Machine-learning estimates, not calculations

formula  symmetry  system  theory  remark  result
tetragonal SrTiO3  I4/mcm  1NN complex of Si substituting for Ti with W occupying one Sr site  ML-predicted HSE06  shallow levels aren't counted  thermodynamic charge transition level (+4/+3) from the valence band 1.9 eV
InGaZnO4  P2/m  Mg on Zn's site next to interstitial O, an ordered alloy  ML-predicted HSE06  shallow levels aren't counted  ε(+1/0) − E_V 0.68 eV
HfSiO4  I41/amd  nearest-neighbor pair of a vacant Si site and Cu at a Hf site  surrogate HSE06  shallow levels aren't counted  transition level above valence band (0/-1) 0.9 eV
silicon  -  Pd_Si-S_Si complex  ML-predicted HSE06  shallow levels aren't counted  transition level above valence band (+2/+1) 0.24 eV
wurtzite AlN  -  C substituting for Al directly beside Zr at a site normally held by Al  surrogate HSE06  shallow levels aren't counted  (+1/0) level measured from the valence band maximum 3.28 eV
bulk 2H-WS2  -  Ge on the W site next to O on the S site  ML-HSE06  shallow levels aren't counted  transition level above valence band (0/-1) 0.24 eV
wurtzite GaN  -  S_N-Mn_i pair  ML-HSE06  shallow levels aren't counted  ε(+1/0) above the valence band maximum 3.2 eV
anatase TiO2  -  Mg_Ti-Nb_Ti pair  ML-predicted HSE06  shallow levels aren't counted  +1/-1 thermodynamic level (from VBM) 1.07 eV
α-SnO  P4/nmm  Si_Sn-Co_i complex  ML-HSE06  shallow levels aren't counted  thermodynamic charge transition level (+2/+1) from the valence band 0.47 eV
monoclinic hafnia  P2₁/c, monoclinic  O monovacancy neighboring a vanadium interstitial  ML-predicted HSE06 hybrid DFT  shallow levels aren't counted  acceptor ionization energy (0/1-) 4.77 eV
diamond (C)  -  potassium replacing a carbon atom next to a V_C vacancy  estimated HSE06  shallow levels aren't counted  +1/0 ionization level above the VBM 1.86 eV
α-quartz GeO2  P3121  Sn at a site normally held by Ge directly beside P occupying one O site  surrogate HSE06  shallow levels aren't counted  transition level above valence band (+2/+1) 1.7 eV
BN  F-43m  nearest-neighbour configuration of substitutional Ti on the B site and one Ga atom in place of a host B atom  ML-predicted HSE06  shallow levels aren't counted  (0/-1) level measured from the valence band maximum 4.82 eV
monoclinic Ga2O3  -  C_Ga-P_O pair  estimated HSE06  shallow levels aren't counted  transition level above valence band (+6/+4) 1.07 eV
β-Si3N4  -  carbon in place of one silicon atom next to a Mg_Si substitution  ML-HSE06  shallow levels aren't counted  transition level above valence band (+1/0) 0.38 eV
bixbyite In2O3  Ia-3  As on the O site next to substitutional Ga on the In sublattice  surrogate HSE06  shallow levels aren't counted  transition level above valence band (+3/+1) 1.75 eV
rhombohedral LaAlO3  -  Zr on the Al site next to an Al_i interstitial  ML-HSE06  shallow levels aren't counted  transition level for +4/+2 relative to the VBM 4.14 eV
α-quartz SiO2  -  single Fe interstitial with a single Si vacancy as its nearest neighbour  ML-predicted HSE06  shallow levels aren't counted  thermodynamic -1/-2 level above the valence band 4.87 eV
zinc-blende ZnTe  -  Cd at a Zn site next to a missing Te atom  surrogate HSE06  shallow levels aren't counted  E(+2/0) − E_VBM 0.9 eV
HfZrO4  Pc  Ca on Zr's site next to W on Zr's site, an ordered alloy  ML-predicted HSE06  shallow levels aren't counted  E(-2/-3) − E_VBM 5.07 eV
4H-SiC  -  first-neighbour pair formed by substitutional Te on the Si site and substitutional Mg on the Si site  ML-predicted HSE06  shallow levels aren't counted  +1/0 charge-state transition energy above the VBM 0.45 eV
zinc-blende GaAs  -  Se on As's site next to interstitial Mn  estimated HSE06  shallow levels aren't counted  ε(+2/+1) − E_V 0.51 eV
monoclinic ZrO2  P21/c  Ta atom occupying a Zr site beside a Fe atom occupying a Zr site  ML-estimated HSE06  shallow levels aren't counted  transition level above valence band (+1/0) 1.07 eV
2H-MoS2  P63/mmc  Li at a site normally held by Mo in the first coordination shell of the As-on-S substitution  ML-predicted HSE06  shallow levels aren't counted  -1/-2 charge-state transition energy above the VBM 0.95 eV
hexagonal La2O3  -  interstitial Cl next to interstitial Cr  ML-HSE06  shallow levels aren't counted  transition level above valence band (+2/+1) 2.36 eV
zinc-blende ZnSe  -  nearest-neighbour configuration of one Sn atom in place of a host Zn atom and the Co_i defect  estimated HSE06  shallow levels aren't counted  transition level for +3/+1 relative to the VBM 1.03 eV
B4 ZnO  -  niobium-on-zinc substitution paired with interstitial vanadium  ML-predicted DFT-HSE06  shallow levels aren't counted  E(3+/2+) - E_VBM 1.38 eV
α-Al2O3  -  Cu on Al's site next to Mg on Al's site  ML-estimated HSE06  shallow levels aren't counted  0/-1 level, VBM-referenced 1.02 eV
zinc-blende SiGe  F-43m  Ag on Si's site next to As on Si's site, an ordered alloy  ML-HSE06  shallow levels aren't counted  transition level above valence band (+1/0) 0.16 eV
α-Ge  -  Bi_Ge substitution next to a copper atom at an interstitial site  ML-HSE06  shallow levels aren't counted  position of the +2/0 level above the VBM 0.61 eV
bulk 2H-WSe2  -  complex of germanium at a tungsten site and a hydrogen atom at an interstitial site  surrogate HSE06  shallow levels aren't counted  transition level above valence band (0/-1) 0.19 eV
fluorite CaF2  -  Si on Ca's site next to interstitial C  estimated HSE06  shallow levels aren't counted  location of ε(-2/-3) above the valence band edge 9.02 eV